Values estimated by a neural network for possibly hypothetical materials (not calculations).

1. cadmium selenide/InAlAs (6.25% In) heterojunction, strained to GaSb (110): ML-HSE06 + spin-orbit coupling (remark: this method failed a lab check) band offset CBM(second layer) − CBM(first layer) 0.64 eV
2. In0.375Al0.1875Ga0.4375As/Al0.5625Ga0.4375As on GaAs(001): ML-HSE06 + spin-orbit coupling (remark: this method failed a lab check) band offset VBM(first layer) − VBM(second layer) 0.36 eV
3. cobalt aluminide/AlGaN2 (0001) interface: ML-r2SCAN with HSE06 band edges (remark: this method failed a lab check) electron Schottky barrier 1.66 eV
4. Y5MgSe6 (C2/m): ML-PBEsol electron-phonon resistivity at 300 K 52 μΩ cm
5. HfC on Ga2AsSb(110): ML-r2SCAN interface energy E_int 0.85 J/m^2
6. (41-50) KRbSi4O9 surface (P6_3, No. 173): ML-r2SCAN IP 5.22 eV
7. PrN (praseodymium nitride) (Fm-3m, No. 225), O atom occupying a N lattice site (O_{N}), at the chemical potential limit most favorable to the defect: ML-r2SCAN with HSE06 band edges (remark: further charges may be stable) defect formation energy with E_F halfway between the VBM and CBM -1.14 eV
8. LaRu2 (111)/cadmium oxide (100) interface: ML-r2SCAN+rVV10 with HSE06 band edges (remark: this method failed a lab check) electron Schottky barrier -0.98 eV